Sr2Ge3O8 [P-3] by ML-HSE06 => electronic dielectric constant 3.11
GaGeSe [R-3m] by ML-HSE06 => electronic dielectric constant 8.4